compound & space group & method & remark & estimated electronic band gap [eV] \\
\hline
W$_6$Sn$_5$U$_4$O$_{40}$ & Pna2$_1$, No. 33 & ML-vdW-DF3-opt2 & - & 1.87 \\
Cu$_2$PdY & Cmcm, No. 63 & ML-r²SCAN+rVV10 & - & 0.00 \\
AlCoNb & Imma, No. 74 & ML-DFT (r2SCAN) & - & 0.00 \\
PuH$_2$I & R-3m, No. 166 & ML-r²SCAN+rVV10 & - & 0.61 \\
Ir$_2$RhCr$_3$ & Imma, No. 74 & ML-DFT (r2SCAN) & - & 0.00 \\
Ir$_2$Ni$_3$Cu$_4$Th$_6$ & I4/mmm, No. 139 & ML-DFT (r2SCAN) & - & 0.00 \\
TiZr$_2$MgC & P4/mmm, No. 123 & ML-DFT (r2SCAN) & - & 0.00 \\
RhTaTe2 & P21/c & ML-r²SCAN+rVV10 & - & 0.00 \\
MgBa$_2$SbAs & Cmc2$_1$, No. 36 & ML-r²SCAN+rVV10 & - & 1.04 \\
Ba$_2$KAs & P-3m1, No. 164 & ML-DFT (r2SCAN) & - & 0.00 \\
Er3In3(NO3)2F16 & P-1 & ML-DFT (r2SCAN) & 4f levels left out & 4.16 \\
La$_2$CdAg$_2$F$_{14}$ & C2/m, No. 12 & ML-DFT (r2SCAN) & - & 1.33 \\
RhMnS$_4$ & P2$_1$/c, No. 14 & ML-DFT (PBEsol) & - & 0.00 \\
Ta$_2$RaS$_6$ & C2/m, No. 12 & ML-r²SCAN+rVV10 & - & 1.39 \\
Bi$_6$HgMg$_2$S$_{12}$ & P-3m1, No. 164 & ML-optB86b-vdW & - & 0.70 \\
SrLi2CuV2O8 & P-1 & ML-DFT (r2SCAN) & - & 1.39 \\